Estimates, from a fitted model

Columns: ML-estimated average atomic volume [Å³]; ML-estimated thermal conductivity [W/(m K)]; ML-estimated highest phonon frequency [cm⁻¹]
Na5NiMoO2 = 19.2 3.0 509
K3Li(WO4)2 = 16.9 1.4 964
H5PbC2SO6F = 10.6 0.80 3283
Li2AgAs5H18O23 = 10.2 1.5 2653
RbC0.75Si0.25O3 (P21/c) = 16.3 1.1 1519
Hf11H2OCl11 = 20 1.5 796
CaFeGe = 19.8 3.6 254
GdRu2Ga2 = 17.5 17 273
N13Ge4 = 12.5 20 1507
CoWBrO4 (Pc) = 15.6 1.9 929
Na7Sn4Ge3As3O21 = 13.5 2.1 877
K2LiInCl6 = 25 0.9 326
C2.3Cl0.7N8 = 13.3 3.4 2450
FeTe2O5F = 13.9 1.9 824
La2KOsO6 = 14.8 2.1 761
W0.08Cr0.92Si2 = 12.1 10 466
Fe2PC = 9.9 15 707
CuSnPd = 16.0 48 212
FRuIn = 16.0 6.7 338
Rb3Eu2Br9 = 36 0.79 181
CdCl2O6 = 15.2 1.6 1060
H2C6Cl3 (P21212) = 14.9 3.7 3202
MgGeAu2Se4 = 25 0.73 312
FeCe4Cl4 = 27 1.1 256
EuAl3Co2 = 16.6 11 382
CaP4Rh6 = 14.1 11 441
K2SrH2S2O9 = 13.3 1.1 2029
KGeAs = 27 2.2 265
Ce0.7La0.3Cu0.97Sb2 = 24 8 182
CsZnBAs2O8 = 15.2 1.7 1149
Ca2Sm5BrO9 = 16.0 1.9 592
Ca3La3Sm2Rh3O15 = 13.2 1.8 675